{"compound": "P-3m1 CaMg2Sb2(0001) on P-3m1 SrMg2Bi2(0001)", "method": "ML-r2SCAN+rVV10", "remark": "this method failed a lab check", "work of separation [J/m²]": 1.00}
{"compound": "LiBe2SbO(311)", "space_group": "#123", "method": "ML-r2SCAN+rVV10", "surface energy [J/m2]": 0.59}
{"compound": "ordered GaSb0.5As0.5", "space_group": "#115", "system": "antimony self-interstitial (Sb_i)", "method": "ML-r2SCAN+rVV10 with HSE06 band edges", "remark": "further charges may be stable", "transition level above valence band (+1/0) [eV]": 0.32}
{"compound": "Tl2VSe3F12", "space_group": "#166", "method": "ML-DFT-HSE06", "predicted band gap [eV]": 2.81}
{"compound": "Ti3CoBe3Pd2", "space_group": "R3m", "method": "ML-DFT-r2SCAN", "resistivity at 300 K [μΩ cm]": 63}
{"compound": "sodium thallium strontium chloride (NaTlSrCl6)", "space_group": "#163", "method": "ML-r2SCAN+rVV10", "predicted band gap [eV]": 2.92}
{"compound": "triclinic HfZrO4(001) [baddeleyite (001)]/cubic BeSe(110) stack, lattice match 2", "method": "ML-r2SCAN+rVV10 with HSE06 band edges", "valence offset (film less substrate) [eV]": -2.71}
{"compound": "Cu2HgSiSe4", "space_group": "Pmn21", "system": "Zn on Cu's site", "method": "ML-r2SCAN with HSE06 band edges", "remark": "further charges may be stable", "transition level above valence band (+1/0) [eV]": 1.03}
{"compound": "Ga2TcO(BO3)2", "space_group": "R32", "method": "ML-r2SCAN+U and HSE06", "static dielectric constant": 6.9}
{"compound": "crystalline CdNb on top of a-SiO2", "method": "ML-DFT-r2SCAN", "remark": "a learned potential made the glass", "unrelaxed work of separation [J/m²]": 0.84}
{"compound": "ordered Cs1.5K1.5Li4TcH4", "space_group": "#121", "method": "ML-DFT-HSE06", "predicted band gap [eV]": 1.38}
{"compound": "indium phosphide (InP)", "space_group": "#216", "system": "indium vacancy migration, ion charge: 3, path: the easiest", "method": "ML-r2SCAN on a learned potential's paths", "migration barrier [eV]": 1.61}
{"compound": "Y4Sc4FePt10Rh3", "space_group": "#99", "method": "ML-DFT-r2SCAN", "predicted band gap [eV]": 0.00}
{"compound": "In0.1875Al0.125Ga0.6875As0.75P0.25/Hg0.0625Zn0.9375S0.625Se0.25Te0.125 heterojunction, strained to GaP (001)", "method": "ML-HSE06 with spin–orbit coupling", "remark": "this method failed a lab check", "electron barrier from the first layer into the second [eV]": -0.04}
{"compound": "ordered Sn0.5Ge0.5S", "space_group": "#126", "method": "ML-DFT-HSE06", "electronic permittivity": 12.8}
{"compound": "Rb2NbBr4H2", "space_group": "#139", "method": "ML-r2SCAN+rVV10", "electron effective mass [m_e]": 3.8}
{"compound": "lanthanum tin germanide (La3Sn2Ge2)", "space_group": "#71", "system": "neutral germanium vacancy (VGe), Ge-rich", "method": "ML-DFT-r2SCAN", "formation energy [eV]": 1.42}
{"compound": "gallium-arsenic-selenium-sulfur glass (20 at.% Ga, 55 at.% As, 8 at.% Se and 17 at.% S)", "method": "ML-r2SCAN+rVV10", "remark": "a learned potential made the glass", "Young's modulus [GPa]": 37.4}
{"compound": "TlW on amorphous ZrO2 with 7 O/nm² between them", "method": "ML-DFT-r2SCAN", "remark": "a learned potential made the glass; this method failed a lab check", "effective work function [eV]": 4.65}
{"compound": "sodium cadmium silver phosphide (Na3CdAg7P14)", "space_group": "#60", "system": "phosphorus vacancy (VP), in the growth that favours it most", "method": "ML-r2SCAN with HSE06 band edges", "remark": "further charges may be stable", "formation energy with Fermi level in mid gap [eV]": 1.49}
{"compound": "ordered K0.8Na0.2NbO3(120)", "space_group": "#25", "method": "ML-DFT-r2SCAN", "surface energy [J/m2]": 0.97}
{"compound": "Sn4IrAg intermetallic", "space_group": "#12", "method": "ML-DFT-r2SCAN", "formation energy [eV/atom]": -0.05}
{"compound": "Hf4Sn3AsTe4", "space_group": "C2", "method": "ML-DFT-r2SCAN", "bulk modulus [GPa]": 82}
{"compound": "CsRbKAuPb3Ga(101)", "space_group": "#7", "method": "ML-DFT-r2SCAN", "surface energy [J/m2]": 0.22}
{"compound": "lead selenide (PbSe)", "space_group": "#225", "system": "hydrogen interstitial (H_i)", "method": "an ML model of the study of a defect (r2SCAN+rVV10, against HSE06's band edges)", "remark": "further charges may be stable", "defect's formation energy in mid-gap, under the growth that favours it [eV]": 1.72}
{"compound": "Al4SiC2", "space_group": "#166", "method": "ML-DFT-r2SCAN", "resistivity at 300 K [μΩ cm]": 27.7}
{"compound": "AlV4RuO8", "space_group": "I4mm", "method": "ML-r2SCAN+U+rVV10", "shear modulus [GPa]": 86}
{"compound": "Si32.3Y9.1O19.3N39.3 glass", "method": "ML-r2SCAN+rVV10", "remark": "a learned potential made the glass", "density [g/cm³]": 3.51}
{"compound": "Ca3Be7InSiAg", "space_group": "P-42m", "system": "(100) surface", "method": "ML-DFT-r2SCAN", "surface energy [J/m2]": 1.09}
{"compound": "nickel selenide (Ni3Se4)", "space_group": "#215", "method": "ML-DFT-r2SCAN", "formation energy [eV/atom]": -0.27}
{"compound": "VNi4Al", "space_group": "P4/mmm", "method": "ML-DFT-r2SCAN", "plasma frequency [eV]": 4.22}
{"compound": "PtTe2–α-Ga2O3(0001) interface", "method": "ML-r2SCAN with HSE06 band edges", "remark": "this method failed a lab check", "electron barrier [eV]": 2.25}